Estimates, from a fitted model

# ML-estimated elastic stiffness constant C44 [GPa]
CrCoCu | 110
Eu₃TlGa₅ | 38
Gd₇Ni₄Sn₁₃ | 41
Zn₂Si | 53
Ta5SiBe2 | 130
Li₆SbO₅I | 41
LaTbGa₅Co | 54
Er₄AlGa₁₂ | 44
Bi₂Pd₂O₇ | 76
NdNi2Hg3 | 37
CaAl₃ | 45
PbMg₀.₃₃Nb₀.₆₇O₃ | 68
TbSc₉Ni₄Si₆ | 67
Sb₅.₄₅Te₁.₅₅Mo₃ | 76
Co₀.₉₁Rh₀.₀₉ (Fm-3m) | 130
fluorine (F) | 1.7
VRuIn | 67
Fe₀.₁₂Pd₀.₈₈ | 90
ZrAl₁₂ | 48
BaRbF₃ | 14
Ba₂Sn | 11
Fe₀.₄₃Co₀.₅₇ | 120
Ce₂Sn₂Se₇ | 20
V0.75Cr0.25 | 35